Neither calculated nor measured, every value below is a machine-learned model's estimate of what the named method would find. Some random noise has been added.

For a defect pair in TiO2 (I41/amd) with the Fe_Ti substitutional defect next to Ca at a site normally held by Ti, we find the surrogate HSE06 pair dissociation energy (energy needed to split the neutral pair into isolated neutral defects) to be about 0.3 eV.
The surrogate HSE06 value of the association energy (energy released on pairing, with all species neutral) for interstitial Fe next to one S atom in place of a host Se atom in ZnSe is about 0.4 eV.
The entry for the H_i defect as a nearest neighbour of La at a site normally held by Si in zircon, ZrSiO4 records the surrogate HSE06 pair dissociation energy (energy needed to split the neutral pair into isolated neutral defects) as about 5.5 eV.
At the surrogate HSE06 level, the pair binding energy for a complex of substitutional F on the Sb site and Na at a site normally held by Ga at nearest-neighbour separation in GaSb (remark: all defects neutral) is about 2.56 eV.
